Machine-learning estimates, not calculations

According to estimated HSE, the K–Ca complex (K_i–Ca_Hf) in monoclinic HfO2 (remark: shallow levels aren't counted) has a transition level ε(1-/1+) measured from the VBM of 1.01 eV.